Machine-learning estimates, not calculations

Task: estimate the ML-estimated HSE06 result for the N interstitial in the first coordination shell of Al substituting for Hf in monoclinic HfO2.
Answer: equilibrium binding energy at the conduction band's bottom -0.15 eV

Q: What does estimated r2SCAN give for Cl_N bound to a nearest-neighbour N vacancy in the +3 charge state in wurtzite GaN?
A: The migration barrier is 3.9 eV.

Task: estimate the ML-HSE06 result for Ge on Hf's site next to Ti on Si's site in hafnon (HfSiO4) (remark: shallow levels aren't counted).
Answer: ε(-2/-3) referenced to the valence band edge 5.5 eV

Task: estimate the estimated r2SCAN result for interstitially diffusing Fe with charge +1 in GeO2 [P3121] (α-quartz).
Answer: migration enthalpy 0.23 eV